Surrogate-model predictions

* α-quartz SiO2 (P3221), substitutional Y on the Si site paired with F substituting for O at nearest-neighbour distance: ML-HSE06 (remark: shallow levels aren't counted) transition level above valence band (+2/+1) 0.09 eV
* alpha-quartz GeO2 (P3121), complex of fluorine replacing an oxygen atom and tin replacing a germanium atom: ML-predicted HSE06 (remark: shallow levels aren't counted) transition level above valence band (+1/-1) 3.76 eV
* β-Si3N4, 1NN complex of Mg on the Si sublattice with one Ca atom in place of a host Si atom: ML-estimated HSE06 (remark: shallow levels aren't counted) transition level above valence band (-1/-2) 1.77 eV
* β-Ga2O3, B on Ga's site next to Li on Ga's site: ML-HSE06 (remark: shallow levels aren't counted) transition level above valence band (+1/0) 1.1 eV